Learned estimates of DFT results (not calculations).

Q: What does ML-HSE06 with spin–orbit coupling give for the interface of Al0.6875Ga0.3125Sb with InAs0.9375P0.0625, (001) orientation, at the in-plane lattice constant of InP (remark: this method failed a lab check)?
A: The hole barrier from the first layer into the second is 0.49 eV.

Task: estimate the ML-HSE06 with spin–orbit coupling result for the interface of Cd0.6875Mg0.3125S0.75Se0.25 with Al0.75Ga0.25As0.5Sb0.5, (001) orientation, at the in-plane lattice constant of GaP0.6875Sb0.3125 (remark: this method failed a lab check).
Answer: hole barrier from the first layer into the second -1.80 eV

Task: estimate the ML-HSE06 with spin–orbit coupling result for Hg0.5625Cd0.4375Se/Al0.8125Ga0.1875As0.5Sb0.5 on MgS0.625Se0.375(110) (remark: this method failed a lab check).
Answer: hole barrier from the first layer into the second -0.38 eV

Task: estimate the ML-HSE06 with spin–orbit coupling result for the interface of In0.1875Ga0.8125As with In0.4375Al0.4375Ga0.125As, (110) orientation, at the in-plane lattice constant of In0.5625Ga0.4375P (remark: this method failed a lab check).
Answer: hole barrier from the first layer into the second 0.12 eV

Task: estimate the ML-HSE06 with spin–orbit coupling result for GaSb/In0.8125Ga0.1875As0.0625P0.9375 on GaAs(110) (remark: this method failed a lab check).
Answer: hole barrier from the first layer into the second 1.38 eV

Q: What does ML-HSE06 with spin–orbit coupling give for the interface of In0.875Al0.125As0.5P0.5 with In0.125Al0.875As0.5625Sb0.4375, (001) orientation, at the in-plane lattice constant of In0.3125Ga0.6875P (remark: this method failed a lab check)?
A: The hole barrier from the first layer into the second is -0.34 eV.

Q: What does ML-HSE06 with spin–orbit coupling give for the interface of ZnTe with Hg0.0625Cd0.9375S0.125Se0.5625Te0.3125, (001) orientation, at the in-plane lattice constant of ZnTe (remark: this method failed a lab check)?
A: The hole barrier from the first layer into the second is 0.34 eV.

Task: estimate the ML-HSE06 with spin–orbit coupling result for the interface of Hg0.4375Mg0.5625Se with In0.5Ga0.5P0.625Sb0.375, (110) orientation, at the in-plane lattice constant of InP (remark: this method failed a lab check).
Answer: hole barrier from the first layer into the second -1.04 eV

Task: estimate the ML-HSE06 with spin–orbit coupling result for Si0.5Ge0.5/Si0.375Ge0.625 on Si0.5625Ge0.4375(001) (remark: this method failed a lab check).
Answer: hole barrier from the first layer into the second -0.14 eV

Q: What does ML-HSE06 with spin–orbit coupling give for CdSe/In0.5625Al0.3125Ga0.125P on In0.55Ga0.45As(001) (remark: this method failed a lab check)?
A: The hole barrier from the first layer into the second is -0.26 eV.

Task: estimate the ML-HSE06 with spin–orbit coupling result for the interface of Si0.03125Ge0.96875 with Si0.6875Ge0.25Sn0.0625, (001) orientation, at the in-plane lattice constant of InP (remark: this method failed a lab check).
Answer: hole barrier from the first layer into the second 0.35 eV

Q: What does ML-HSE06 with spin–orbit coupling give for AlN/In0.1875Al0.125Ga0.6875N on AlN(0001) (remark: this method failed a lab check)?
A: The hole barrier from the first layer into the second is -1.01 eV.

Q: What does ML-HSE06 with spin–orbit coupling give for the interface of GaAs with AlAs0.5Sb0.5, (001) orientation, at the in-plane lattice constant of In0.25Ga0.75As (remark: this method failed a lab check)?
A: The hole barrier from the first layer into the second is -0.03 eV.

Q: What does ML-HSE06 with spin–orbit coupling give for the interface of InAs with Al0.75Ga0.25As0.0625Sb0.9375, (001) orientation, at the in-plane lattice constant of InP (remark: this method failed a lab check)?
A: The hole barrier from the first layer into the second is -0.38 eV.

Task: estimate the ML-HSE06 with spin–orbit coupling result for the interface of MgS0.1875Te0.8125 with Zn0.5Cd0.5Te, (001) orientation, at the in-plane lattice constant of CdTe (remark: this method failed a lab check).
Answer: hole barrier from the first layer into the second -0.72 eV

Task: estimate the ML-HSE06 with spin–orbit coupling result for the interface of Mg0.125Zn0.875O with GaN, (10−10) orientation, at the in-plane lattice constant of GaN (remark: this method failed a lab check).
Answer: hole barrier from the first layer into the second -0.04 eV